Right, the ML-estimated fusion temperature of NiSn11Os3 intermetallic is 1225 kelvin.
RT ML-estimated melting temperature of Na3SmFe2Se5 (sodium samarium iron selenide): 1100 K
In Ta0.27Nb0.73O2 (tantalum niobium oxide), ML-estimated temperature of fusion is 2137 K.
At room temperature the ML-estimated temperature of fusion of TbTl3Cl6 (terbium thallium chloride) is approximately 694 kelvin.